Surrogate-model predictions

HfO2 (P21/c), N migration by the interstitial mechanism, monoclinic, charge -3 by ML-HSE06 -> migration barrier 2.28 eV
garnet YAG (Ia-3d), Cr diffusing interstitially, +2 charge state by ML-predicted HSE06 -> migration barrier 0.92 eV
ZnS (F-43m), Hf migration by the interstitial mechanism, zinc-blende, charge +2 by ML-predicted r2SCAN -> migration barrier 1.33 eV
bixbyite scandium oxide (Ia-3), Mn diffusing interstitially, +1 charge state by ML-estimated HSE06 -> migration barrier 1.09 eV
tetragonal zirconia (P42/nmc), Mn diffusing interstitially, +2 charge state by estimated r2SCAN -> migration barrier 2.17 eV
SnO (P4/nmm), Si migration by the interstitial mechanism, tetragonal, charge +4 by ML-estimated r2SCAN -> migration barrier 1.48 eV